Neural-network predictions for known or invented materials (not first-principles results)

ML-r2SCAN run on MnAuNbS4(011) surface [Imma] finished: specific surface energy = 0.41 J m⁻²
ML-r2SCAN run on MgRuSe4 [Pna2_1] finished: predicted Eg = 0.75 eV
ML-r2SCAN run on BaLa3Zr2Ti2O12 [R3m] finished: E_f = -3.53 eV per atom
ML-r2SCAN run on CaHo2TiN4 [Fmm2] (remark: without LO-TO splitting) finished: highest Γ-point phonon frequency = 703 1/cm
ML-r2SCAN+rVV10 run on Cu2HgO3 [C2/c], (130) surface finished: specific surface energy = 0.91 J m⁻²
ML-r2SCAN run on LaHfThNi9 [P21/m], (10-3) surface finished: specific surface energy = 1.77 J m⁻²
ML-r2SCAN run on Ba5MoN4(211) surface [P4/nbm] finished: electron work function = 2.24 eV
ML-r2SCAN run on amorphous SiO2/HfO2 with a mixed-oxide dipole layer (75% Ta, 25% P) (remark: a learned potential made the glass; this method failed a lab check; the HfO2 is largely crystalline) finished: gate threshold voltage shift = -0.307 V
ML-r2SCAN+U+rVV10 run on TiOBr(001) surface [Pmmn], from the bulk band edges finished: ionisation energy = 5.95 eV
ML-r2SCAN with HSE06 band edges run on PtP2 [Pa-3], O on P's site, in the growth that favours it most (remark: further charges may be stable) finished: midgap formation energy = 1.93 eV
ML-r2SCAN+U+rVV10 run on Rb6Na2FeV6O24·12H2O [R-3m] finished: bulk modulus B0 = 30.4 GPa
ML-r2SCAN+rVV10 with HSE06 band edges run on cubic tin telluride (100)/orthorhombic calcium zirconate (001) heterostructure finished: VBO (SnTe relative to CaZrO3) = 3.96 eV
ML-PBEsol run on LaPdPb [F-43m] finished: predicted Eg = 0.00 eV
ML-r2SCAN run on Nb12Sn3Sb(011) surface [Pmmm] finished: r²SCAN adsorption energy of H2O = -1.02 eV
ML-HSE06 run on PdS [P4_2/mmc], H_i center (remark: further charges may be stable) finished: (1+/0) thermodynamic transition level above the valence band edge = 1.05 eV
ML-r2SCAN run on CsSr2PO3NF [P2_1/c] finished: bulk modulus B0 = 60 GPa
ML-r2SCAN run on largely disordered LaW electrode on a-ZrO2 (remark: a learned potential made the glass) finished: unrelaxed interfacial separation energy per unit area = 4.10 J m⁻²
ML-HSE06 run on HgSe2F7 [Cmmm] finished: predicted Eg = 1.43 eV
ML-r2SCAN run on La6BeReAgSn3 [P4/mmm], (102) surface finished: specific surface energy = 0.84 J m⁻²
ML-r2SCAN run on ZrPt3/indium arsenide (001) finished: specific interfacial energy = 1.01 J m⁻²
ML-r2SCAN+U run on Sr2V3O8 [P-4] finished: G-modulus = 35.4 GPa
ML-r2SCAN run on Y4AlIr [F-43m], Y and Al on each other's sites, charge: 0 finished: formation energy of a close antisite pair = 1.88 eV
ML-r2SCAN run on LiSc4Si3 [I4/mcm] finished: bulk modulus B0 = 83 GPa
ML-HSE06 run on BiGaSe [Pnma] finished: predicted Eg = 1.23 eV